# Neural-network predictions for real and hypothetical materials (not calculations)

## Cu(111) on KBr(110) (rock salt structure)
ML-r²SCAN+rVV10 with HSE06 band edges results
φBn: 2.30 eV

## tetragonal Mg2O5Sc2 [P4/mmm]
ML-r²SCAN results
remark: without LO-TO splitting
ω_max(Γ): 740 cm^-1